Estimates for ideal, clean interfaces

Formula & Functional & Remark & Interfacial work of separation [J/m²] \\
\hline
YPd$_{3}$(111) (Pm$\bar{3}$m)/SnSe(010) (Cmcm) interface & ML-predicted r²SCAN+rVV10 & this method failed a lab check: work of separation & 1.64 \\